Estimated by a model fitted to DFT

Ce(001) on BN(0001) (layered boron nitride structure) | ML-estimated r2SCAN+rVV10 (remark: this method failed its lab check) | W<sub>sep</sub>: 0.29 J/m2